| formula | space group | method | remark | result |
|---|---|---|---|---|
| interface between crystalline Nb$_{3}$YN$_{4}$ and ZrO$_{2}$, with 2 interfacial O atoms per nm² | - | ML-DFT-r2SCAN | a learned potential made the glass; this method failed a lab check | effective work function 3.97 eV |
| Sr$_{2}$NiGa$_{3}$ | Pmm2 | ML-DFT-r2SCAN | - | G-modulus 26.0 GPa |